Na2USb2S6 (C2/m); ML-r²SCAN+rVV10; mean electron mass: 18 m_e